# Surrogate-model predictions for real and hypothetical materials (not calculations)

In0.5625Ga0.4375As0.5P0.5/In0.5Ga0.5P on GaAs(001) was studied in ML-HSE06+SOC (remark: this method failed a lab check), where its hole barrier from the first layer into the second equals 0.38 eV.

Ti5Ge3/Si(100), with segregated Ga was studied in ML-r²SCAN, where its interface energy equals 0.73 J/m².

RbI(100)/Hf2N2S(0001) was studied in ML-r2SCAN+rVV10 (remark: this method failed a lab check), where its work of separation equals 0.33 J/m².

Sr3Ca3Ni4Ir4Ru4 (Cm) was studied in ML-r²SCAN, where its formation energy equals -0.18 eV per atom.

VRh3 on β-Ga2O3(010) was studied in ML-r²SCAN, where its interface energy equals 1.73 J/m².

the MgSeTe (18.75% Te)/In0.375Ga0.625As0.9375P0.0625 heterojunction, coherently strained to (001)-oriented InAs0.8125P0.1875 was studied in ML-HSE06+SOC (remark: this method failed a lab check), where its hole barrier from the first layer into the second equals -1.42 eV.

Within ML-r2SCAN+rVV10, rhombohedral Ir8AuSb3Te4 (R-3m, rhombohedral) is found to have a formation energy of 0.00 eV per atom.

The (010) facet of orthorhombic La2AlSi2 (lanthanum aluminum silicide) (Pbam, orthorhombic) was studied in ML-RPBE, where its adsorption energy of H by RPBE equals -0.43 eV.

monoclinic Zn3AgTe2RhF18 (Pm, monoclinic) was studied in ML-r²SCAN, where its static dielectric constant equals 8.2.

Cl on Se's site in Ag2Al2Se3S (C2) was studied in ML-r2SCAN with HSE06 band edges (remark: further charges may be stable), where its transition level above valence band (0/-1) equals 2.38 eV.

CrB on InAlP2(110) was studied in ML-r2SCAN with HSE06 band edges (remark: this method failed a lab check), where its electron barrier equals 0.90 eV.

a Ni(111) coating on scheelite-structured BaWO4(101) was studied in ML-r2SCAN+rVV10 with HSE06 band edges, where its electron barrier equals 2.50 eV.

Within ML-r²SCAN, a neutral zinc vacancy in tetragonal CaZnIn6 intermetallic (P4/mmm, tetragonal) (Zn-rich) is found to have a formation energy of -0.07 eV.

Within ML-r²SCAN, Ba2HfPd5O14 (P-1) is found to have a mean lattice thermal conductivity with one isotope of each element at 300 K by the Boltzmann equation in r2SCAN of 8.8 W/(m K).

Er5Si3/Si(111), with segregated Se was studied in ML-r²SCAN, where its interface energy equals -0.22 J/m².

Within ML-HSE, monoclinic YTeAuS (P2_1/m, monoclinic) is found to have an estimated band gap of 0.76 eV.

Within ML-r2SCAN with HSE06 band edges, PdCu3 on AlN(000-1) (remark: this method failed a lab check) is found to have an electron barrier of 3.76 eV.

rhombohedral KRb3Sn4Br12 (potassium rubidium tin bromide) (R3, rhombohedral) was studied in ML-r2SCAN+rVV10, where its formation energy equals -1.30 eV per atom.

tetragonal FeNi5Ge2 (iron nickel germanide) (I4_1/amd, tetragonal) was studied in ML-r²SCAN, where its formation energy equals -0.17 eV per atom.

Within ML-r2SCAN with HSE06 band edges, Sr5Si3/GaN(0001) (remark: this method failed a lab check) is found to have an electron barrier of 0.52 eV.

Within ML-r²SCAN, a dilute Zn impurity in cubic Cr (Im-3m, cubic) is found to have a heat of solution from its element of 0.48 eV.

orthorhombic Th2TiNi2Ag4Au15 (Pmm2, orthorhombic) was studied in ML-r²SCAN, where its estimated band gap equals 0.00 eV.

Within ML-HSE06+SOC, the CdSe/InGaAs (62.5% In) heterojunction, coherently strained to (001)-oriented In0.375Al0.625As (remark: this method failed a lab check) is found to have an electron barrier from the first layer into the second of 0.01 eV.

Sb2MnSnS5 (Cmc21) was studied in ML-r²SCAN, where its estimated band gap equals 0.93 eV.